Surrogate-model predictions

At the ML-r²SCAN+rVV10 level, a Ta(110)/HfSiO$_{4}$(101) (zircon type) stack (remark: this method failed a lab check: a work of adhesion's change between two substrates) shows a work of separation of 1.8 J/m². According to ML-r²SCAN+rVV10, the P$\bar{3}$1m CaSb$_{2}$O$_{6}$(10$\bar{1}$2)/Fm$\bar{3}$m KBr(100) interface has a work of separation of 0.5 J/m². According to ML-r²SCAN+rVV10, P4/nmm TaMoN(001) on Cmcm YSi(010) has a work of separation of 1.7 J/m². According to ML-r²SCAN+rVV10, the Pnma SrNbO$_{3}$(010)/F$\bar{4}$3m InP(110) interface (remark: this method failed a lab check: work of separation) has a work of separation of 1.2 J/m².